Surrogate-model predictions

{"formula": "Li₂ZrF₆(101̄0) (P3̄1m) on top of Fe₂O₃(101̄1) (R3̄c)", "xc": "surrogate r2SCAN+rVV10", "work of separation [J/m²]": 0.95}
{"formula": "W₂B(101) (I4/mcm) on top of Yb(100) (Fm3̄m)", "xc": "surrogate r2SCAN+rVV10", "work of separation [J/m²]": 2.88}
{"formula": "YGe(111) (Cmcm) on top of Li₂O(111) (Fm3̄m)", "xc": "surrogate r2SCAN+rVV10", "remark": "this method failed a lab check: work of separation", "work of separation [J/m²]": 0.72}
{"formula": "Te(101̄0) (P3₁21) on top of CuGaS₂(110) (I4̄2d)", "xc": "surrogate r2SCAN+rVV10", "work of separation [J/m²]": 0.25}